Approximate values: calculated results with some random noise added.

If you need the migration barrier in all three dimensions for interstitial Ta (Ta$_\text{i}$) diffusion in bixbyite Y$_2$O$_3$ (Ia$\bar{3}$, doubly positive, unpaired electrons: 3) (remark: If the spin changes on the way, to 1 unpaired electrons, the barrier in r2SCAN could be as low as 2.12 eV; If the spin changes on the way, to 1 unpaired electrons, the barrier in HSE06 could be as low as 2.26 eV), approximate HSE06 gives 2.1 eV.
The approximate HSE06 value of the migration barrier height along [0 0 1] for interstitial Be (Be$_\text{i}$) diffusion in α-quartz GeO$_2$ (P3$_1$21, doubly positive) is about 0.46 eV.
The approximate HSE06 migration barrier in all three dimensions for diffusion of O-site Cl via O vacancies in bixbyite Sc$_2$O$_3$ (Ia$\bar{3}$, singly positive) (remark: At the lowest form or the saddle a carrier is only weakly bound, and spreads over much of the supercell) is about 2.49 eV.
In approximate HSE06, the migration barrier in all three dimensions associated with interstitial Mn (Mn$_\text{i}$) diffusion in zinc-blende GaAs (F$\bar{4}$3m, doubly positive, unpaired electrons: 5) is 0.97 eV.
The migration barrier in all three dimensions for S migration by the vacancy mechanism in AlAs (F-43m, zinc-blende, on As's site, paired with a vacancy of As, charge -2), according to approximate r²SCAN, is about 2.71 eV.
As for interstitial Mn (Mn$_\text{i}$) diffusion in θ-Al$_2$O$_3$ (C2/m, doubly positive, unpaired electrons: 5), the migration barrier height along [0 1 0] with approximate r²SCAN comes out at 1.04 eV.
Entry for interstitial Zr (Zr$_\text{i}$) diffusion in θ-Al$_2$O$_3$ (C2/m, doubly positive): approximate r²SCAN migration barrier height along [0 0 1] = about 2.1 eV.
We consider diffusion of Ag-site Ru via Ag vacancies in fcc Ag (Fm$\bar{3}$m), for which the approximate r²SCAN migration barrier in all three dimensions is about 0.9 eV.
Next is interstitial N (N$_\text{i}$) diffusion in zinc-blende GaSb (F$\bar{4}$3m, singly negative) (remark: r2SCAN's barrier changed by -0.35 eV from the smaller supercell to the larger, so it may not be converged in the cell's size; The final single points moved r2SCAN's barrier by +0.31 eV, so it depends on the k-points, or on which electronic state a run finds), where approximate r²SCAN puts the migration barrier in all three dimensions at about 0.65 eV.
Going by approximate r²SCAN, the migration barrier height along [0 1 0] for interstitial Ge (Ge$_\text{i}$) diffusion in θ-Al$_2$O$_3$ (C2/m, net charge 0) should be 0.7 eV.
